Estimates from a network trained on simulations for real and hypothetical materials (not calculations):

ZrRu4Ag (space group F-43m)
functional: ML-DFT-r2SCAN
400–700 nm absorption cross section per volume of a sphere in water in the small-particle limit: 10.3 μm²/μm³

(110)-oriented ordered MgGe0.5Si0.5As2 surface (space group I-4), from the bulk band edges
functional: ML-DFT-r2SCAN
CBM depth below vacuum: 3.83 eV